Learned estimates of DFT results for materials that may not exist.

When a dilute Ca impurity in aluminum in I4/mmm is calculated with ML-DFT-r2SCAN, the heat of solution from its element is 0.10 eV. We ran ML-DFT-r2SCAN on amorphous Si33.2Sc3Ti1.5O38.6N23.6 (remark: a learned potential made the glass) and found that its formation energy is -2.18 eV/atom. We ran ML-DFT-r2SCAN on U5Mo2N7 in Cmmm and found that its shear modulus is 109 GPa. When the Sr4ZnO5(110) surface in I4 is calculated with ML-DFT-r2SCAN, the ionization energy is 3.79 eV.